Q: What does ML-LDA give for Pd8Au2S (P-1)?
A: The estimated energy gap is 0.0 eV.

Q: What does ML-r2SCAN give for the (11-20) surface plane of Cs₄Cd₇Sn₆Sb₁₀ (R3c)?
A: The E_vac − E_VBM is 3.8 eV.